Surrogate-model predictions

Si substituting for Sc next to an interstitial Be atom (Si_Sc–Beᵢ) in cubic Sc₂O₃ was studied in ML-predicted HSE06, where its pair binding energy (Si_Sc⁺¹ + Beᵢ⁰ → (Si_Sc-Beᵢ)⁺¹, positive if bound) equals 1.76 eV. Within surrogate HSE06, As substituting for O next to an interstitial Cu atom (As_O–Cuᵢ) in cubic In₂O₃ (remark: shallow levels aren't counted) is found to have an E(+2/+1) - E_VBM of 1.47 eV. Within ML-r2SCAN, diffusion of Co-site Sc via Co vacancies in Co (space group P6₃/mmc, No. 194) (hcp) is found to have a migration barrier of 1.08 eV. Cd substituting for In next to S substituting for As (Cd_In–S_As) in CuAu-type GaInAs₂ (long-range-ordered alloy) was studied in estimated HSE06, where its pair binding energy (Fermi level at the conduction band minimum, positive if bound) equals 0.48 eV. C substituting for Si next to Na substituting for Hf (C_Si–Na_Hf) in HfSiO₄ (space group I4₁/amd, No. 141) was studied in estimated HSE06 (remark: shallow levels aren't counted), where its E(+1/0) - E_VBM equals 0.61 eV. Within ML-HSE06, Ag substituting for Ga next to Li substituting for Ga (Ag_Ga–Li_Ga) in monoclinic Ga₂O₃ is found to have a pair binding energy (Ag_Ga⁰ + Li_Ga⁻¹ → (Ag_Ga-Li_Ga)⁻¹, positive if bound) of 0.99 eV. Diffusion of C-site Sb via C vacancies in TiC (space group Fm-3m, No. 225) (rock-salt) was studied in surrogate r2SCAN, where its migration barrier equals 4.92 eV. P on La's site next to interstitial Fe in hexagonal La2O3 (space group P-3m1) was studied in ML-HSE06 (remark: shallow levels aren't counted), where its E(+4/+3) - E_VBM equals 2.4 eV. An interstitial Cu atom next to an interstitial F atom (Cuᵢ–Fᵢ) in alpha-quartz SiO₂ (space group P3₂21, No. 154) was studied in ML-estimated HSE06, where its pair binding energy (Cuᵢ⁺¹ + Fᵢ⁰ → (Cuᵢ-Fᵢ)⁺¹, positive if bound) equals 1.93 eV. Within ML-estimated HSE06, Ca substituting for Mo next to W substituting for Mo (Ca_Mo–W_Mo) in 2H-MoS₂ is found to have a pair binding energy (Fermi level in the middle of the gap, positive if bound) of -0.04 eV. Within ML-HSE06, C substituting for N next to an interstitial Na atom (C_N–Naᵢ) in AlN is found to have a pair binding energy (C_N⁺³ + Naᵢ⁺¹ → (C_N-Naᵢ)⁺⁴, positive if bound) of -0.59 eV. Within surrogate HSE06, K substituting for Zr next to Ta substituting for Zr (K_Zr–Ta_Zr) in monoclinic ZrO₂ (space group P2₁/c, No. 14) is found to have a pair binding energy (neutral defects, positive if bound) of 3.94 eV. An O vacancy next to an interstitial Cr atom (V_O–Crᵢ) in ZnO was studied in estimated HSE06, where its pair binding energy (V_O⁰ + Crᵢ⁰ → (V_O-Crᵢ)⁰, positive if bound) equals 0.78 eV. Within ML-predicted r2SCAN, O migration by the vacancy mechanism in Pt (space group Fm-3m) (fcc, on Pt's site, paired with a vacancy of Pt) is found to have a migration barrier of 0.72 eV. Within ML-HSE06, Be substituting for Si next to Ga substituting for C (Be_Si–Ga_C) in 4H-SiC (remark: shallow levels aren't counted) is found to have an E(0/-1) - E_VBM of 1.19 eV. Al substituting for Si next to Y substituting for Si (Al_Si–Y_Si) in β-Si₃N₄ was studied in ML-HSE06 (remark: shallow levels aren't counted), where its E(0/-1) - E_VBM equals 0.86 eV. Mn substituting for Hf next to N substituting for O (Mn_Hf–N_O) in baddeleyite-type HfO₂ was studied in surrogate HSE06, where its pair binding energy (Mn_Hf⁰ + N_O⁺⁴ → (Mn_Hf-N_O)⁺⁴, positive if bound) equals 1.44 eV. Within estimated HSE06, Ag on Ti's site next to Al on Ti's site in tetragonal SrTiO3 (space group I4/mcm) is found to have a pair binding energy (Ag_Ti⁻³ + Al_Ti⁻¹ → (Ag_Ti-Al_Ti)⁻⁴, positive if bound) of -0.12 eV. La on B's site next to Te on As's site in cubic BAs (space group F-43m) was studied in ML-estimated HSE06, where its pair binding energy (neutral defects, positive if bound) equals 0.05 eV. Within surrogate HSE06, Nb on B's site next to Si on B's site in BN (space group F-43m) (remark: shallow levels aren't counted) is found to have an E(+1/0) - E_VBM of 4.53 eV. Within ML-predicted HSE06, Cd at a substitutional site next to a native C interstitial (Cd_C–Cᵢ) in cubic diamond (C) (remark: shallow levels aren't counted) is found to have an E(+1/0) - E_VBM of 2 eV. Te on As's site next to Ti on Al's site in zinc-blende AlAs (space group F-43m) was studied in estimated HSE06 (remark: shallow levels aren't counted), where its E_CBM - E(+1/0) equals 0.69 eV. Zn on Ge's site next to interstitial Li in diamond-cubic Ge (space group Fd-3m) was studied in ML-predicted HSE06, where its pair binding energy (Fermi level in the middle of the gap, positive if bound) equals 0.71 eV. Within surrogate HSE06, Al substituting for Ga next to an interstitial Na atom (Al_Ga–Naᵢ) in GaN is found to have a pair binding energy (Al_Ga⁰ + Naᵢ⁺¹ → (Al_Ga-Naᵢ)⁺¹, positive if bound) of 0 eV. Be substituting for Ce next to Si substituting for O (Be_Ce–Si_O) in ceria (CeO₂) (space group Fm-3m, No. 225) was studied in estimated HSE06, where its pair binding energy (Be_Ce⁻² + Si_O⁺⁴ → (Be_Ce-Si_O)⁺², positive if bound) equals 4.11 eV. Ga substituting for O next to K substituting for Ge (Ga_O–K_Ge) in rutile GeO₂ was studied in ML-predicted HSE06, where its pair binding energy (Fermi level at the valence band maximum, positive if bound) equals 3.52 eV. Fe migration by the interstitial mechanism in ZnSe (space group F-43m) (zinc-blende, charge +2) was studied in ML-estimated r2SCAN, where its migration barrier equals 0.67 eV. Within ML-predicted r2SCAN, Co migration by the interstitial mechanism in ZnS (space group F-43m) (zinc-blende, charge 0) is found to have a migration barrier of 0.43 eV. Diffusion of interstitial Cu in SiGe (space group F-43m, No. 216) (ordered zinc-blende, -1 charge state) was studied in surrogate r2SCAN, where its migration barrier equals 0.62 eV. Within surrogate HSE06, diffusion of interstitial Mn in GaAs (+3 charge state) is found to have a migration barrier of 0.92 eV. Fe substituting for Mg next to Y substituting for Mg (Fe_Mg–Y_Mg) in MgO was studied in surrogate HSE06, where its pair binding energy (Fe_Mg⁺¹ + Y_Mg⁺¹ → (Fe_Mg-Y_Mg)⁺², positive if bound) equals -0.38 eV. Diffusion of interstitial Bi in ZrSiO₄ (space group I4₁/amd, No. 141) (zircon-type, +5 charge state) was studied in ML-r2SCAN, where its migration barrier equals 1.61 eV.